Values estimated by a neural network for possibly hypothetical materials (not calculations).

crystal & symmetry & system & method & surface energy per unit area [J/m²] \\
\hline
BiNiBe2 & P4/mmm & (103) surface & ML-DFT (r2SCAN) & 0.43 \\